| compound | method | remark | result |
|---|---|---|---|
| amorphous Ta61Se39 oxynitride with 12% N | ML-DFT-r2SCAN | a learned potential made the glass | estimated bandgap with tail states 2.75 eV |
| glassy 80.5SiO2-14.9Y2O3-4.6TiO2 (mol%) | ML-DFT-r2SCAN | a learned potential made the glass | estimated bandgap with tail states 3.79 eV |
| glassy 51.6TiO2-38.5SiO2-9.9Y2O3 (mol%) | ML-DFT-HSE06 | a learned potential made the glass | estimated bandgap with tail states 4.39 eV |
| glassy Si39S45Te16 | ML-r²SCAN+D3 | a learned potential made the glass | estimated gap without tail states 2.24 eV |
| amorphous Ge29Se66Si5 | ML-r²SCAN+D3 | a learned potential made the glass | estimated gap without tail states 1.72 eV |
| glassy 32.3Al2O3-46.2TiO2-21.5Sc2O3 (mol%) | ML-DFT-HSE06 | a learned potential made the glass | estimated bandgap with tail states 4.44 eV |
| glassy Si0.61Al0.39O1.119N0.457 | ML-DFT-r2SCAN | a learned potential made the glass | estimated bandgap with tail states 3.68 eV |
| glassy Si0.67Sr0.11Ti0.11Ta0.11O1.343N0.401 | ML-DFT-HSE06 | a learned potential made the glass | estimated bandgap with tail states 3.47 eV |
| glassy Si0.97Mg0.03O1.558N0.275 | ML-DFT-HSE06 | a learned potential made the glass | estimated bandgap with tail states 5.04 eV |
| glassy Si0.65Al0.35O1.07N0.503 | ML-DFT-HSE06 | a learned potential made the glass | estimated bandgap with tail states 4.63 eV |
| glassy Ta0.47Si0.34Y0.19O1.748N0.261 | ML-DFT-HSE06 | a learned potential made the glass | estimated bandgap with tail states 4.11 eV |
| amorphous Ge38Si17Se45 | ML-DFT-HSE06 | a learned potential made the glass | estimated gap without tail states 1.83 eV |
| glassy Ta0.76Mg0.24O1.352N0.526 | ML-DFT-r2SCAN | a learned potential made the glass | estimated bandgap with tail states 2.67 eV |
| glassy As19Ge27Sb15S39 | ML-r²SCAN+D3 | a learned potential made the glass | estimated gap without tail states 1.41 eV |
| amorphous Si74Mg26 oxynitride with 21% N | ML-DFT-HSE06 | a learned potential made the glass | estimated bandgap with tail states 4.59 eV |
| amorphous Ge40Te43Se17 | ML-r²SCAN+D3 | a learned potential made the glass | estimated gap without tail states 1.03 eV |